Learned estimates of DFT results for known or invented materials (not first-principles results).

When the interface of Ga0.1875In0.8125As with MgS on GaSb(001) is calculated with ML-HSE06 + spin-orbit coupling, the estimated second layer's gap is 3.42 eV.
We ran ML-HSE06 + spin-orbit coupling on the interface of Ge0.90625Si0.09375 with Si on Sn(001) and found that its estimated second layer's gap is 0.119 eV.
We ran ML-HSE06 + spin-orbit coupling on the interface of In0.0625Ga0.9375As0.75Sb0.25 with AlAs on In0.0625Ga0.9375As(001) and found that its estimated second layer's gap is 1.98 eV.
We ran ML-HSE06 + spin-orbit coupling on the interface of Ga0.75In0.25As with Ga0.4375In0.5625P on GaAs(110) and found that its estimated second layer's gap is 1.87 eV.
When the interface of Ga0.75In0.25Sb with In0.125Al0.8125Ga0.0625As on In0.5625Al0.4375As(001) is calculated with ML-HSE06 + spin-orbit coupling, the estimated second layer's gap is 1.65 eV.
We ran ML-HSE06 + spin-orbit coupling on In0.25Ga0.75P/In0.1875Al0.8125As0.625P0.375 on GaAs(001) and found that its estimated second layer's gap is 2.00 eV.
When the interface of Al0.5625In0.4375As with Sn0.125Si0.875 on Si0.96875Sn0.03125(001) is calculated with ML-HSE06 + spin-orbit coupling, the estimated second layer's gap is 0.73 eV.
When Zn0.625Mg0.375Se0.6875Te0.3125/Zn0.0625Cd0.9375S on Zn0.0625Cd0.9375S(001) is calculated with ML-HSE06 + spin-orbit coupling, the estimated second layer's gap is 2.16 eV.
When the interface of Al0.25In0.75As with In0.75Ga0.25As0.5P0.5 on InP(001) is calculated with ML-HSE06 + spin-orbit coupling, the estimated second layer's gap is 0.95 eV.
We ran ML-HSE06 + spin-orbit coupling on the interface of Ga0.3125In0.6875P with GaP0.0625As0.9375 on GaAs0.8125P0.1875(001) and found that its estimated second layer's gap is 1.42 eV.
When the interface of In0.0625Al0.75Ga0.1875N with Ga0.5625Al0.4375N on Al0.5Ga0.5N(0001) is calculated with ML-HSE06 + spin-orbit coupling, the estimated second layer's gap is 4.26 eV.
We ran ML-HSE06 + spin-orbit coupling on AlSb/In0.5Al0.5As0.4375P0.5625 on GaSb(001) and found that its estimated second layer's gap is 1.16 eV.
When the interface of In0.4375Ga0.5625As0.0625P0.9375 with AlSb0.25As0.75 on AlAs0.875Sb0.125(001) is calculated with ML-HSE06 + spin-orbit coupling, the estimated second layer's gap is 1.55 eV.
When the interface of Cd0.3125Zn0.6875Se with Ga0.375In0.625As on In0.8125Ga0.1875As0.3125P0.6875(110) is calculated with ML-HSE06 + spin-orbit coupling, the estimated second layer's gap is 0.567 eV.
We ran ML-HSE06 + spin-orbit coupling on the interface of AlP with Al0.6875Ga0.3125As0.5625P0.4375 on GaAs(110) and found that its estimated second layer's gap is 1.97 eV.
When Si0.03125Ge0.96875/GaAs on Ge0.9Sn0.1(001) is calculated with ML-HSE06 + spin-orbit coupling, the estimated second layer's gap is 0.87 eV.
We ran ML-HSE06 + spin-orbit coupling on In0.0625Al0.9375P/Al0.125Ga0.875As0.9375P0.0625 on GaAs(001) and found that its estimated second layer's gap is 1.50 eV.
When the interface of In0.5625Al0.0625Ga0.375As with In0.3125Al0.4375Ga0.25Sb on GaSb(001) is calculated with ML-HSE06 + spin-orbit coupling, the estimated second layer's gap is 0.97 eV.
When the interface of Mg0.0625Zn0.9375Se with In0.6875Al0.3125As0.375P0.625 on GaAs(001) is calculated with ML-HSE06 + spin-orbit coupling, the estimated second layer's gap is 1.70 eV.
We ran ML-HSE06 + spin-orbit coupling on the interface of Zn0.6875Hg0.3125Te with In0.625Ga0.375As0.4375Sb0.5625 on GaSb(001) and found that its estimated second layer's gap is 0.178 eV.
We ran ML-HSE06 + spin-orbit coupling on the interface of In0.875Ga0.125As0.5Sb0.5 with MgSe on InP0.5625Sb0.4375(110) and found that its estimated second layer's gap is 2.87 eV.
When the interface of Mg0.8125Hg0.1875S with Ge on GaAs(001) is calculated with ML-HSE06 + spin-orbit coupling, the estimated second layer's gap is 0.73 eV.
We ran ML-HSE06 + spin-orbit coupling on the interface of Si with CdTe on GaAs(110) and found that its estimated second layer's gap is 0.597 eV.
When GaAs/In0.625Al0.125Ga0.25P on GaAs(001) is calculated with ML-HSE06 + spin-orbit coupling, the estimated second layer's gap is 1.93 eV.